At the ML-r²SCAN level, tetragonal TaRhGa₄ [P4₂/m, No. 84] shows an ε″ (interband, 3 eV) of 18.7.

According to ML-r²SCAN, Al6In3IrAu2C4N2 [C2] has a reflectance at a wavelength of 633 nm of 39.7 %.

At the ML-r²SCAN level, tetragonal Mo₁₀Re₃Al [P4/mmm, No. 123] shows a ρλ along the worst axis of 19.7 ×10⁻¹⁶ Ω m².

At the ML-r²SCAN level, BaMg3 [R-3m] shows a reflectance at a wavelength of 650 nm of 65.1 %.

At the ML-r²SCAN level, Co3Pt2Sn5 [R-3m] shows a highest magnetic moment on any atom of 1.18 μB.

According to ML-r²SCAN, Na2Ti3S7 [P21/m] has a highest infrared-active longitudinal optical mode frequency of 437 1/cm.

At the ML-r²SCAN level, orthorhombic Sc₃Ni₃In₂Sn [Amm2, No. 38] shows a bulk-to-shear modulus ratio of 2.15.

According to ML-r²SCAN, tetragonal ZrCoHf₂ [P4/nmm, No. 129] has a root-mean-square Fermi velocity of 3.33 ×10⁵ m/s.

At the ML-r²SCAN level, monoclinic Pd₂Au₃ [C2/m, No. 12] shows a real relative permittivity (n² − k²) at 633 nm of -7.7.

According to ML-r²SCAN+U, monoclinic Ni₃RuS₈ [P2, No. 3] has a stiffness coefficient c44 of 71.5 GPa.

At the ML-r²SCAN level, SrNi2Ga9 [P6/mmm] shows a stiffness coefficient c11 of 115 GPa.

According to ML-r²SCAN+rVV10, orthorhombic MnRh₂O₄ [Pbam, No. 55] has an energy change from FM to the most stable non-FM ordering of -20 meV per magnetic atom.